Predictions of a model fitted to DFT for known or invented materials.

[ML-DFT-r2SCAN] CeAuAl3 [I4mm]: maximum plasma frequency = 3.3 eV
[ML-DFT-r2SCAN] Co4GaAg [P4/mmm, no. 123]: maximum plasma frequency = 6.2 eV
[ML-DFT-r2SCAN] Ti3Rh5 [Pmm2, no. 25]: maximum plasma frequency = 3.4 eV
[ML-DFT-r2SCAN] La4Ga8NiRhAu6 [P4mm, no. 99]: maximum plasma frequency = 4.9 eV
[ML-DFT-r2SCAN] Ti2ZnTa3 [Cm, no. 8]: maximum plasma frequency = 4.1 eV
[ML-DFT-r2SCAN] Sc3CoGa [P2_1/m, no. 11]: maximum plasma frequency = 2.1 eV
[ML-DFT-r2SCAN] Pu2N2Te [I4/mmm, no. 139]: maximum plasma frequency = 1.1 eV
[ML-r2SCAN+rVV10] Sr12Co5Pt [C2/m]: maximum plasma frequency = 1.7 eV
[ML-DFT-r2SCAN] Y4Zr2SbPS4 [C2]: maximum plasma frequency = 3.3 eV
[ML-DFT-r2SCAN] YScZn4 [Immm, no. 71]: maximum plasma frequency = 5.5 eV
[ML-DFT-r2SCAN] Zr2Ti2Co2In5 [P2/m, no. 10]: maximum plasma frequency = 3.5 eV
[ML-DFT-r2SCAN] V2CrMn3 [R-3m, no. 166]: maximum plasma frequency = 4.2 eV